Estimated by a model fitted to DFT

* film of cubic Fe(110) on rock-salt CdO(100): ML-estimated r2SCAN+rVV10 (remark: this method failed a lab check: work of separation) work of separation 1.94 J/m²
* film of cubic ZrN(100) on γ′-Cu3Al(001): ML-estimated r2SCAN+rVV10 work of separation 2.11 J/m²
* film of CsCl-type YbIn(111) on rhombohedral CaCN2(01-12): ML-estimated r2SCAN+rVV10 (remark: this method failed a lab check: work of separation) work of separation 0.65 J/m²
* film of fcc Ni(100) on sodalite-type Ca4Al6O13(100): ML-estimated r2SCAN+rVV10 (remark: this method failed a lab check: work of separation) work of separation 0.86 J/m²
* film of cubic Si(110) on orthorhombic LaCrO3(100): ML-estimated r2SCAN+rVV10 work of separation 2.29 J/m²
* film of hexagonal Hf5Al3N(10-10) on orthorhombic ZrGeTe4(010): ML-estimated r2SCAN+rVV10 (remark: this method failed a lab check: work of separation) work of separation 1.14 J/m²
* film of rhombohedral KNdS2(10-14) on monoclinic BaBiO3(111): ML-estimated r2SCAN+rVV10 work of separation 1.1 J/m²
* film of fcc Rh(110) on cubic NaF(100): ML-estimated r2SCAN+rVV10 (remark: this method failed a lab check: work of separation) work of separation 0.47 J/m²
* film of monoclinic MoO2(100) on tetragonal CuInS2(103): ML-estimated r2SCAN+rVV10 (remark: this method failed a lab check: work of separation) work of separation 1.21 J/m²
* Rh(111) on Ta-terminated Ta2N(10−11): ML-estimated r2SCAN+rVV10 (remark: this method has passed no lab check, and failed one on pairs that react) work of separation 5.66 J/m²
* film of hexagonal LiPd(10-10) on chalcopyrite CuAlTe2(110): ML-estimated r2SCAN+rVV10 (remark: this method failed a lab check: work of separation) work of separation 1.64 J/m²
* film of orthorhombic Ba2ZnSb2(110) on cubic AgBr(111): ML-estimated r2SCAN+rVV10 work of separation 1.01 J/m²
* film of cubic SrHg(111) on hexagonal WSe2(0001): ML-estimated r2SCAN+rVV10 (remark: this method failed a lab check: work of separation) work of separation 0.83 J/m²
* film of CrB-type NiB(111) on perovskite GdScO3(001): ML-estimated r2SCAN+rVV10 (remark: this method failed a lab check: work of separation) work of separation 1.62 J/m²
* film of rock-salt TbAs(100) on cubic LaSb(100): ML-estimated r2SCAN+rVV10 work of separation 0.94 J/m²
* I-42m Cu2ZnGeSe4(001) on Pnma SrSnO3(001): ML-estimated r2SCAN+rVV10 work of separation 0.79 J/m²
* film of hexagonal Ru7B3(0001) on trigonal Ge2As2Te5(0001): ML-estimated r2SCAN+rVV10 (remark: this method failed a lab check: work of separation) work of separation 2.21 J/m²
* film of trigonal CaCd2As2(0001) on rhombohedral NiTiO3(0001): ML-estimated r2SCAN+rVV10 work of separation 1.2 J/m²
* film of L21 Co2FeAl(110) on tetragonal Cs2HgO2(110): ML-estimated r2SCAN+rVV10 (remark: this method failed a lab check: work of separation) work of separation 1.48 J/m²
* Im-3m V(100) on P63mc MoN(10-11): ML-estimated r2SCAN+rVV10 work of separation 4.95 J/m²
* Pm-3n Nb3Sn(111) on Pnnm Bi2O2S(110): ML-estimated r2SCAN+rVV10 (remark: this method failed a lab check: work of separation) work of separation 2.76 J/m²
* film of tetragonal Sn(100) on trigonal Zr5Te6(10-11): ML-estimated r2SCAN+rVV10 work of separation 0.76 J/m²
* Pnnm RuAs2(010) on R-3m Ba3Nb2O8(0001): ML-estimated r2SCAN+rVV10 work of separation 0.4 J/m²
* film of D022 NbGa3(112) on TiSi2(010) [Cmcm]: ML-estimated r2SCAN+rVV10 work of separation 3.09 J/m²